We used a machine-learned model to estimate what the named method would give for every value below; these are not calculations or measurements. Some random noise has been added.

Based on ML-predicted HSE06, the binding energy (separated minus paired, all defects neutral) for substitutional B on the Al site immediately neighbouring F on the O sublattice in Al2O3 (R-3c) is estimated at 2.4 eV.
With ML-predicted r2SCAN, the interface segregation energy for an extra Pd atom between lattice sites at the buried interface of TiSi-covered Ge(110) (remark: an idealized interface) is -2.18 eV.
What does ML-predicted r2SCAN give for the segregation energy per dopant atom of Sc2Sb on SiGe(001) with one B atom in an interstitial position at the interface (remark: an idealized interface)? -3.2 eV.
For Bi occupying one Si site sitting between the NbC film and the Si(001) surface (remark: an idealized interface), the ML-predicted r2SCAN energy of segregation (dopant at the optimal interface site minus dopant in the semiconductor) is -0.9 eV.
The value we adopt for the ML-predicted HSE06 binding energy (cost of moving the two defects far apart, all species neutral) of a single Li interstitial directly beside one Pt atom in place of a host Ge atom in SiGe, ordered as zinc blende (the real alloy is random) is 1.29 eV.
For the Lu5Si3/Si(001) interface with a single S atom replacing Si (remark: an idealized interface), the segregation energy (dopant energy at the best interface site minus that inside the semiconductor) at the ML-predicted r2SCAN level of theory is -3.2 eV.
In the case of monolayer WSe2 with a single Ag adatom sitting right next to an adsorbed S atom (remark: all defects neutral), the pair binding energy from ML-predicted HSE06 is 1.92 eV.
For reference, the ML-predicted HSE06 neutral-state binding energy for one F atom adsorbed on the sheet and one Y atom in place of a host Mo atom side by side in monolayer MoSe2 is about 1.4 eV.
The relaxed work of separation obtained with ML-predicted r2SCAN for TiN(001) on NbB(010) (CrB structure) with N at a coverage of 1/3 ML trapped beneath the film (remark: not checked against measurements) is 0.6 J/m².
ML-predicted r2SCAN+rVV10 film-substrate work of separation (including relaxation, with the impurity remaining on the surface where it is more stable) for the W(110)/ScB2(10-11) (aluminium diboride structure) junction incorporating Cl at 0.92 monolayer coverage (remark: this method has passed no lab check, and failed one on pairs that react): 2.4 J/m2.
